# Output of a DFT surrogate (not first-principles results)

ML-r2SCAN+U run on orthorhombic FeCrO2F2 (Pmm2) (remark: without LO-TO splitting) finished: highest zone-center phonon = 705 cm⁻¹
ML-r²SCAN run on hexagonal CrTe (P6_3/mmc), (10-12)-oriented surface finished: work function = 4.3 eV
ML-r²SCAN run on cubic Mn2IrGa (F-43m), (1 1 1)-oriented surface finished: surface energy = 1.7 J/m²
ML-r2SCAN+rVV10 run on Sc (0001)/Al-terminated Ti2AlC (0001) (remark: this method failed a lab check) finished: work of separation = 3.0 J/m²
an ML model of a learned potential run on a-S68Sb15Si10Te7 finished: density = 3.0 g/cm³
ML-r2SCAN+U run on quadruple perovskite YCu3Co4O12, (1 0 0)-oriented surface, from the bulk band edges finished: ionization energy = 6.5 eV
ML-r²SCAN run on Li8Zn24Po5 (P-3), neutral Li vacancy, Li-rich finished: formation energy = 1.0 eV
ML-r2SCAN+rVV10 run on monoclinic Zr13SnBi7 (P2) finished: shear modulus = 50 GPa
an ML model of a dielectric-dependent hybrid + SOC run on β-(AlxGa1−x)2O3 (x = 0.625)–β-Al0.75In0.5Ga0.75O3 heterointerface, strained to β-Ga2O3 (001) (remark: this method failed a lab check) finished: hole barrier from the first layer into the second = -0.3 eV
an ML model of the study of adsorption in HSE06+D4 (starting from r2SCAN+rVV10's structures) run on orthorhombic Sc2MgMo (Pmmm), (0 1 0)-oriented surface finished: adsorption energy of O by HSE06+D4 = -3.2 eV
ML-r2SCAN+rVV10 with HSE06 band edges run on Pt (100) on top of ScTaO4 (110) (remark: this method failed a lab check) finished: electron barrier = 2.6 eV
ML-r²SCAN run on hexagonal SrSb2O6 (P6_3/mcm), T/K = 300 finished: isotopically pure lattice thermal conductivity = 11 W/(m K)
ML-DD-RSH-CAM run on orthorhombic Ca3P4 (Fdd2), oxygen on the phosphorus site (remark: further charges may be stable) finished: transition level above valence band (+1/0) = 0.6 eV
ML-r²SCAN run on tetragonal Ag4RhCu3 (P4/mmm) finished: plasma frequency = 5.6 eV
ML-r2SCAN+rVV10 run on F-43m BP(111)A on Fm-3m KCl(100) (remark: this method failed a lab check) finished: work of separation = 0.3 J/m²
ML-r2SCAN with HSE06's shift run on a-Si0.8Mg0.18La0.02O1.81 (remark: a learned potential made the glass; this method failed a lab check) finished: predicted Tauc gap = 6.8 eV